ML-r²SCAN+rVV10 gives Sr₈CoAg₃Bi₈Au₄ [P4mm] a bulk modulus B of 49.1 GPa.

ML-r²SCAN gives Na4SeS [P4mm] a bulk modulus B of 26.4 GPa.